Estimates from a network trained on simulations for possibly hypothetical materials (not calculations)

When Ba₂Pt₃ [Cmce, no. 64] is calculated with ML-DFT (r2SCAN), the imaginary part of the interband dielectric function at 5 eV is 7.07.

When RbNaHgSnTe₄ [C2, no. 5] (T/K = 300) is calculated with ML-r2SCAN+rVV10, the wave-like tunneling share of κL in percent is 23.1.